Estimates, from a fitted model

Columns: ML-estimated formation enthalpy [eV/atom]; ML-estimated room-temperature thermal conductivity [W/(m K)]
Mn₂Pb is 0.09 6.3
K0.98Pt0.02 is -0.01 82
Ca(GaH₄)₂ is -0.13 3.22
Rb₂SnF₆ is -2.97 2.34
Al₂V₄O₁₃ is -2.62 5.00
Pd2Co is -0.04 83
Rb₂Te₀.₁Se₀.₉O₄ is -1.63 0.94
Cs₂TeCl₄ is -1.57 0.425
Cl₂Ge is -0.91 1.57
Pd₅Ti is -0.42 32.4
ZrGe is -0.92 16.2
CaAl₃ is -0.28 49.7
CsAgS is -0.83 0.61
AlIn₂ (Pa3̄) is 0.01 84
ZrBr₄ (P2/c) is -1.58 1.00
Bi₃Ga is -0.06 10.2
VAl₆ (Cmcm) is -0.16 16.0
Gd₂SiSO₄ is -3.34 2.17
LiAu is -0.48 90
K₂AgBiCl₆ is -1.45 0.422
EuPSe₄ is -0.93 1.47
TiAl₂Cu is -0.40 38.9
Al₂.₅Co₀.₅O₄ is -3.18 7.4
Ti₂CuFe (Pm3̄m) is -0.17 16.5